Estimated by a model fitted to DFT

hexagonal BN(0001) on top of rhombohedral YOF(01-12)
functional: ML-predicted r²SCAN+rVV10
W_sep: 0.3 J/m²

α-Al(111) on top of cubic Mo3Si(110)
functional: ML-predicted r²SCAN+rVV10
W_sep: 4.6 J/m²

trigonal La2O3(01-11) on top of tetragonal Ga2Te5(100)
functional: ML-predicted r²SCAN+rVV10
W_sep: 0.4 J/m²

cubic GaN(111)A on top of trigonal ZrS2(0001)
functional: ML-predicted r²SCAN+rVV10
W_sep: 1.3 J/m²

hexagonal NbSi2(10-10) on top of tetragonal Ti5Si4(101)
functional: ML-predicted r²SCAN+rVV10
W_sep: 3.6 J/m²

R3c BiFeO3(11-20) on Cmcm Sr2Ta2O7(010)
functional: ML-predicted r²SCAN+rVV10
W_sep: 1.1 J/m²

hexagonal Sr(10-10) on top of orthorhombic PdGe(101)
functional: ML-predicted r²SCAN+rVV10
W_sep: 2.2 J/m²

scheelite-type CaZnF4(001) on top of TiO2(100) (P42/mnm)
functional: ML-predicted r²SCAN+rVV10
W_sep: 1 J/m²

orthorhombic TiGe2(111) on top of zircon-type NbBO4(110)
functional: ML-predicted r²SCAN+rVV10
remark: this method failed a lab check: work of separation
W_sep: 0.8 J/m²

film of CoAl(110) on BaF2(110)
functional: ML-predicted r²SCAN+rVV10
remark: this method failed a lab check: a work of adhesion's change between two substrates
W_sep: 0.5 J/m²

cubic FeNi3(100) on top of orthorhombic LaRh(010)
functional: ML-predicted r²SCAN+rVV10
W_sep: 2.8 J/m²

F-43m NiMnSb(110) on P3121 GaAsO4(01-12)
functional: ML-predicted r²SCAN+rVV10
remark: this method failed a lab check: work of separation
W_sep: 1.4 J/m²

hexagonal CdS(11-20) on top of cubic antiperovskite Sr3BiN(110)
functional: ML-predicted r²SCAN+rVV10
W_sep: 1.2 J/m²

I4/mmm Pt2Si(101) on C2/c SrAl4O7(100)
functional: ML-predicted r²SCAN+rVV10
remark: this method failed a lab check: work of separation
W_sep: 0.8 J/m²

cubic LuMg(100) on top of cubic LiI(110)
functional: ML-predicted r²SCAN+rVV10
remark: this method failed a lab check: work of separation
W_sep: 0.7 J/m²

P42/mnm CrO2(100) on I-4 Ni3P(100)
functional: ML-predicted r²SCAN+rVV10
W_sep: 2.2 J/m²